- thulium tungsten oxide (Tm6WO12) (space group R-3, #148): ML-HSE06 ε∞ 4.0
- Li3Ca2PN4 (space group P21): ML-r2SCAN and PBEsol+U ε∞ 4.9